Machine-learning estimates for possibly hypothetical materials (not calculations)

Calculations on Th3OsC3 [P-3m1] with ML-r²SCAN yield an estimated band gap of 0.00 eV.
With ML-r²SCAN, we obtain for the (010) surface of Ba2Sb2O5 [P21/c] (from the bulk band edges) an IP of 4.07 eV.